A machine-learned model estimated all of the following values to approximate the stated functional; they are not calculations or measurements. Some random noise has been added.

Note that the ML-DFT-HSE06 incremental binding energy (separate cluster and interstitial minus the combined complex, all neutral) for the dopant-decorated vacancy In3V in Si-I after capturing the Mn interstitial is 2.10 eV.
Next is Sb substituting for S paired with Fe substituting for Mo at nearest-neighbour distance in monolayer MoS₂, where ML-DFT-HSE06 puts the neutral complex binding energy at about 1.3 eV.
System: the Mn interstitial at the interface that SiGe(110) forms with TaB₂ (AlB2 type) (remark: an idealized interface); functional: ML-DFT-r2SCAN; segregation energy per atom (most stable interface position minus a position inside the semiconductor): -2.3 eV.
For the interface segregation energy of the Na/Si(100) interface with an extra Pd atom between lattice sites (remark: an idealized interface), ML-DFT-r2SCAN yields about -0.98 eV.
The interfacial dopant segregation energy that ML-DFT-r2SCAN assigns to P on the Si sublattice at the junction of YZn₃ and Si(110) (remark: an idealized interface) is about -1.41 eV.
Next is a Bi–Li defect pair (Bi_Si–Liᵢ) in zinc blende GeSi (an ordered alloy), where ML-DFT-HSE06 puts the pairing energy (positive means attraction) for neutral defects at 0.3 eV.
If ML-DFT-HSE06 is used for a defect pair of Cl at the As position and a C interstitial defect in cubic AsGa, the resulting binding energy of the complex (positive = bound) for neutral pair from neutral constituents is 2.2 eV.
Estimated association energy (positive if bound) for neutral defects for the H_Ge–Mg_Ge center in Ge (germanium) (ML-DFT-HSE06): 1.55 eV.
Estimated overall binding energy for a vacancy with four Bi on neighbouring lattice sites in diamond-cubic Ge (Fd-3m) (remark: all defects neutral) (ML-DFT-HSE06): 6.0 eV.
Question: For a complex of a substitutional vanadium impurity and a substitutional nickel impurity in diamond cubic Si (Fd-3m), what is the binding energy (positive if they attract) (between neutral defects) in ML-DFT-HSE06? Answer: 1.80 eV.
In this work, the relaxed film-substrate work of separation for the Cu(111)/rock salt-type LiF(110) interface after the addition of 4.5 atoms of O per square nanometre (remark: not checked against measurements) at the ML-DFT-r2SCAN level is about 0.5 J/m^2.
